# A fitted model's guesses for known or invented materials (not first-principles results)

ML-r2SCAN with HSE06 band edges run on ZrZn2 on InAlAs2(001) (remark: this method failed a lab check) finished: n-SBH = 0.4 eV
ML-r2SCAN with HSE06 band edges run on RuB2/In2AsP(001) stack (remark: this method failed a lab check) finished: n-SBH = -0.1 eV
ML-r2SCAN with HSE06 band edges run on Hf5Ge3/β-Ga2O3(100) stack (remark: this method failed a lab check) finished: n-SBH = 0.1 eV
ML-r2SCAN with HSE06 band edges run on TaB2 on GaP(001) (remark: this method failed a lab check) finished: n-SBH = 1.0 eV